Estimates, from a fitted model

Columns: ML-estimated volume per atom [Å³/atom]; ML-estimated highest phonon frequency [cm⁻¹]; ML-estimated Debye characteristic temperature [K]
K3NaGeO4 = 17.09, 760, 324
Br4InRb = 36.9, 230, 115
NaLi2.98Cs0.02SiO4 = 10.24, 990, 644
La2SnSe5 = 25.6, 210, 236
La0.2Pr0.8Zn3As3 = 21.5, 240, 284
CdO2Cl6H4 = 18.50, 2000, 185
As4Se5 = 26.7, 280, 167
CaV2Si2O8 = 11.42, 1000, 591
TcGa3O8 = 12.01, 970, 454
LiErS2O8 = 12.16, 1200, 407
TiPdPb = 20.2, 200, 254
YSiRh2 (space group Pnma, orthorhombic) = 16.57, 360, 369
Sn3SiO = 22.5, 390, 214
MoH5Si5FClO4 (space group P2_1/c, monoclinic) = 14.81, 2300, 299
Cd2GeSe4 (space group Pnma, orthorhombic) = 26.3, 290, 194
NaPH5Ga2O4 = 12.33, 2600, 347
ZnH6P2O3 = 10.99, 2500, 313
Ti0.08Sc1.92Pt = 20.0, 290, 246
H3ClO = 12.01, 2900, 291
BaTiTeO6 = 14.86, 760, 370
BaCuCl4 = 26.0, 330, 191
GdNiAg = 19.18, 200, 216
BaNi2P2S8 = 20.9, 600, 264
Gd3Se2NO = 21.3, 530, 258